Machine-learning estimates, not calculations

estimated r2SCAN gives substitutional Al on the In sublattice diffusing with a In vacancy [-3] in zinc-blende InP a hopping barrier for long-range diffusion of 2.28 eV.

ML-estimated r2SCAN predicts that Hf_int [+3] in ZnS (zinc-blende) has a migration barrier of 1.45 eV.

surrogate r2SCAN gives Au on interstitial sites [-1] in Si in Fd-3m (diamond-cubic) a kinetic barrier to long-range diffusion of 0.66 eV.

ML-estimated HSE06 predicts that vacancy-mediated Sn diffusion in CdTe in F-43m (zinc-blende, on Cd's site, paired with a vacancy of Cd, charge -2) has a migration barrier of 1.42 eV.

estimated r2SCAN gives interstitial Lu atoms in the +3 charge state in bulk 2H-WS2 a hopping barrier for long-range diffusion of 1.36 eV.

ML-predicted r2SCAN gives Zn-site Ta with an adjacent Zn vacancy in the -1 charge state in ZnTe (zinc-blende) a migration barrier of 1.56 eV.

ML-predicted HSE06 predicts that the +2 state of the Ti interstitial in SnO2 in P42/mnm (rutile) has an energy barrier for diffusion (excluding formation) of 1.15 eV.

ML-predicted r2SCAN predicts that interstitial tungsten diffusion in Al2O3 in C2/m (θ-phase, charge 0) has a migration barrier of 0.94 eV.

ML-HSE06 gives Nb_Ca bound to a nearest-neighbour Ca vacancy in charge state -1 in fluorite CaF2 a migration barrier of 2.56 eV.

ML-estimated HSE06 predicts that diffusing Ta interstitials carrying total charge +3 in SiC (3C) has a migration barrier of 2.05 eV.

ML-estimated r2SCAN predicts that the +1 state of K on interstitial sites in SnO in P4/nmm (tetragonal) has a long-range migration barrier of 0.57 eV.

estimated r2SCAN predicts that interstitially diffusing Pd in charge state +2 in tetragonal ZrO2 has a long-range migration barrier of 2.23 eV.